Estimates for ideal, clean interfaces

compound & functional & remark & result \\
\hline
cubic Ca(100)/trigonal Ho2O2Se(01-11) stack & estimated r2SCAN+rVV10 & this method failed a lab check: work of separation & ideal work of separation (W_sep) 1.7 J m⁻² \\
tetragonal Y2Ge2O7(100)/orthorhombic SrZnO2(101) stack & estimated r2SCAN+rVV10 & - & ideal work of separation (W_sep) 1.34 J m⁻² \\
tetragonal Ta2Ni(110)/hexagonal close-packed Lu(10-10) stack & estimated r2SCAN+rVV10 & - & ideal work of separation (W_sep) 3.92 J m⁻² \\
tetragonal TaRu(101)/stannite-type Cu2CdGeTe4(110) stack & estimated r2SCAN+rVV10 & this method failed a lab check: work of separation & ideal work of separation (W_sep) 2.39 J m⁻² \\
orthorhombic CuTe(001)/hexagonal ZnS(0001)A stack & estimated r2SCAN+rVV10 & this method failed a lab check: work of separation & ideal work of separation (W_sep) 0.21 J m⁻² \\
Li(110) on CaMoO4(112) (scheelite structure) & estimated r2SCAN+rVV10 & this method failed a lab check: a work of adhesion's change between two substrates & separation work 1.31 J m⁻² \\
cubic LaPt2(110)/hexagonal LiO(11-20) stack & estimated r2SCAN+rVV10 & this method failed a lab check: work of separation & ideal work of separation (W_sep) 3.68 J m⁻² \\
hexagonal MoP(10-10)/cubic CdTe(100) stack & estimated r2SCAN+rVV10 & this method failed a lab check: work of separation & ideal work of separation (W_sep) 0.72 J m⁻² \\
Aea2 Si2CN4(100) on Fm-3m KBr(100) & estimated r2SCAN+rVV10 & - & ideal work of separation (W_sep) 0.44 J m⁻² \\
tetragonal TiAl3(101)/cubic OsSi(100) stack & estimated r2SCAN+rVV10 & this method failed a lab check: work of separation & ideal work of separation (W_sep) 4.31 J m⁻² \\
P4/mmm TiAlN2(110) [rock salt (100)] on F-43m InSb(100) & estimated r2SCAN+rVV10 & this method failed a lab check: work of separation & ideal work of separation (W_sep) 0.81 J m⁻² \\
Fm-3m YP(100) on I4/mcm SrS2(112) & estimated r2SCAN+rVV10 & this method failed a lab check: work of separation & ideal work of separation (W_sep) 0.65 J m⁻² \\
cubic V3Sb(100)/B2 NdCd(100) stack & estimated r2SCAN+rVV10 & - & ideal work of separation (W_sep) 2.88 J m⁻² \\
cubic InP(100)/cubic CsCl(110) stack & estimated r2SCAN+rVV10 & - & ideal work of separation (W_sep) 0.5 J m⁻² \\
Sn(100) on top of VN(110) & estimated r2SCAN+rVV10 & this method has passed no lab check, and failed one on pairs that react & separation work 1.75 J m⁻² \\
orthorhombic CaAg(010)/InSe(0001) [P-6m2] stack & estimated r2SCAN+rVV10 & this method failed a lab check: work of separation & ideal work of separation (W_sep) 0.8 J m⁻² \\
orthorhombic PtGe2(101)/orthorhombic Cr3C2(001) stack & estimated r2SCAN+rVV10 & - & ideal work of separation (W_sep) 3.38 J m⁻² \\
Fdd2 Y3Ge5(010) on C2/m Sr2Ru3O10(100) & estimated r2SCAN+rVV10 & - & ideal work of separation (W_sep) 3.1 J m⁻² \\
cubic TaN(100)/orthorhombic WP2(010) stack & estimated r2SCAN+rVV10 & - & ideal work of separation (W_sep) 1.91 J m⁻² \\
Cmcm ScGe(111) on P63/mmc Nb2AlC(0001) & estimated r2SCAN+rVV10 & - & ideal work of separation (W_sep) 3.64 J m⁻² \\
monoclinic Ba2ZnO3(001)/orthorhombic Sr3Sn2O7(100) stack & estimated r2SCAN+rVV10 & - & ideal work of separation (W_sep) 0.82 J m⁻² \\
Pnma SrRuO3(010) on P63/mmc Ru(10-10) & estimated r2SCAN+rVV10 & - & ideal work of separation (W_sep) 3.64 J m⁻² \\
hexagonal Hf2S(10-12)/cubic V3Si(100) stack & estimated r2SCAN+rVV10 & - & ideal work of separation (W_sep) 3.8 J m⁻² \\
K(110) on top of PdSi(011) & estimated r2SCAN+rVV10 & this method has passed no lab check, and failed one on pairs that react & separation work 1.39 J m⁻² \\
cubic HoTl(100)/hexagonal WC(10-10) stack & estimated r2SCAN+rVV10 & - & ideal work of separation (W_sep) 3.98 J m⁻² \\
Im-3m Mo(110) on Fm-3m HoTe(100) & estimated r2SCAN+rVV10 & - & ideal work of separation (W_sep) 2.32 J m⁻² \\
palmierite-type Sr3V2O8(01-12)/monoclinic HfZrO4(001) [ferroelectric hafnia (100)] stack & estimated r2SCAN+rVV10 & - & ideal work of separation (W_sep) 1.14 J m⁻² \\
orthorhombic La2TiO5(100)/cubic KZnF3(110) stack & estimated r2SCAN+rVV10 & - & ideal work of separation (W_sep) 1.59 J m⁻² \\
orthorhombic AuSn4(110)/monoclinic LuNbO4(110) stack & estimated r2SCAN+rVV10 & this method failed a lab check: work of separation & ideal work of separation (W_sep) 0.7 J m⁻² \\
orthorhombic AlTaO4(010)/orthorhombic ThSe2(100) stack & estimated r2SCAN+rVV10 & - & ideal work of separation (W_sep) 0.36 J m⁻² \\
trigonal Ti3O(10-10)/rhombohedral RhF3(01-12) stack & estimated r2SCAN+rVV10 & this method failed a lab check: work of separation & ideal work of separation (W_sep) 6.01 J m⁻² \\
I41md TaP(001) on I4/mcm Cr5B3(001) & estimated r2SCAN+rVV10 & - & ideal work of separation (W_sep) 5.49 J m⁻² \\